Machine-learning estimates, not calculations

Cu₃Sn(021) with a MoB(001) overlayer was studied in estimated r2SCAN+rVV10, where its work of separation equals 2.76 J/m². P6422 TaSi2(10-10) on I-42d CuInSe2(110) was studied in estimated r2SCAN+rVV10 (remark: this method failed a lab check: work of separation), where its work of separation equals 1.71 J/m². ZrGe₂(001) with a MnAl(001) overlayer was studied in estimated r2SCAN+rVV10, where its work of separation equals 3.07 J/m². Nb₃Ge(111) with a Pm(0001) overlayer was studied in estimated r2SCAN+rVV10, where its work of separation equals 3.1 J/m². Within estimated r2SCAN+rVV10, TiB(001) with a TaN(101̄0) [P6̄m2] overlayer is found to have a work of separation of 2.79 J/m². Co₂Al₉(011) with a Pb(111) overlayer was studied in estimated r2SCAN+rVV10, where its work of separation equals 1.62 J/m². Pa-3 PdSb2(100) on Fm-3m HfC(100) was studied in estimated r2SCAN+rVV10, where its work of separation equals 1.35 J/m². Within estimated r2SCAN+rVV10, Tl(0001) with a FeAl₃Si₂(110) overlayer is found to have a work of separation of 1.13 J/m². P4/nmm HfSiS(001) on Fm-3m Co2FeGa(111) was studied in estimated r2SCAN+rVV10, where its work of separation equals 1.93 J/m². P63/mmc Ru(10-10) on I4/mmm MoSi2(001) was studied in estimated r2SCAN+rVV10, where its work of separation equals 5.07 J/m². LaZn₅(0001) with an Yb(110) overlayer was studied in estimated r2SCAN+rVV10, where its work of separation equals 2 J/m². Within estimated r2SCAN+rVV10, Co₂MnGa(111) with a ScAl₃(100) overlayer is found to have a work of separation of 4.33 J/m². Within estimated r2SCAN+rVV10, P-421m BaSe3(100) on P63mc CdS(0001)B is found to have a work of separation of 0.64 J/m². Within estimated r2SCAN+rVV10, C54-structured TiSi₂(010) covered by Sr(111) (remark: this method has passed no lab check, and failed one on pairs that react) is found to have a work of separation of 1.84 J/m². Within estimated r2SCAN+rVV10, TaRu(101) with a V₆Si₅(011) overlayer is found to have a work of separation of 4.03 J/m². Cu₂CdSiSe₄(010) with a MoP(101̄0) overlayer was studied in estimated r2SCAN+rVV10 (remark: this method failed a lab check: work of separation), where its work of separation equals 0.78 J/m². P6/mmm CoSn(10-10) on Fm-3m HoTe(100) was studied in estimated r2SCAN+rVV10, where its work of separation equals 1.81 J/m². Ga₂S₃(010) with a Sm(0001) overlayer was studied in estimated r2SCAN+rVV10 (remark: this method failed a lab check: work of separation), where its work of separation equals 2.37 J/m². Within estimated r2SCAN+rVV10, Na₂Te(111) with a ScAlO₃(110) overlayer is found to have a work of separation of 1.01 J/m². Ac(111) with a HfTe₂(0001) overlayer was studied in estimated r2SCAN+rVV10, where its work of separation equals 1.63 J/m². Fm-3m Ni(110) on P63/mmc Os(10-11) was studied in estimated r2SCAN+rVV10, where its work of separation equals 5.3 J/m². Within estimated r2SCAN+rVV10, V₅Si₃(110) with a Ni₃N(0001) overlayer is found to have a work of separation of 5.14 J/m². InP(110) with a Nb(111) overlayer was studied in estimated r2SCAN+rVV10 (remark: this method failed a lab check: work of separation), where its work of separation equals 3.18 J/m². Within estimated r2SCAN+rVV10, KTaO₃(100) with a BaNbO₃(100) overlayer (remark: this method failed a lab check: work of separation) is found to have a work of separation of 1.36 J/m².